MgScTcN4 in No. 74 was studied in ML-DFT (r2SCAN), where its estimated smallest direct gap equals 0.97 eV.